Predictions of a model fitted to DFT for materials that may not exist (not calculations):

We ran ML-r2SCAN+rVV10 on Ca3Cr3SiTe2O18 in Cm and found that its bulk modulus B0 is 86 GPa.
We ran ML-r²SCAN on Na3Li9P4S16 in Pmn21 and found that its r2SCAN electronic dielectric constant is 3.78.